At the ML-r2SCAN level, Pd3FeTi2 (space group P4/mmm) shows an interband ε_2 at 1 eV of 39.1. At the ML-r2SCAN level, Sr2ZrFe4Sb3 (space group P-4m2) shows an interband ε_2 at 1 eV of 20.3. At the ML-r2SCAN level, Fe3GaAu (space group R-3m) shows an interband ε_2 at 1 eV of 33.3. At the ML-r2SCAN level, SrMg3Ag9 (space group C2/m) shows an interband ε_2 at 1 eV of 39.0. At the ML-r2SCAN level, TiRh4Al2Ge (space group P4/mmm) shows an interband ε_2 at 1 eV of 20.6. At the ML-r2SCAN level, Cr2NbN2 (space group C2/m) shows an interband ε_2 at 1 eV of 29.2. At the ML-r2SCAN level, V2Fe2Si3Mo6O3 (space group P-3m1) shows an interband ε_2 at 1 eV of 38.8. According to ML-r2SCAN, Mg4CuSi (space group C2/c) has an interband ε_2 at 1 eV of 49.2.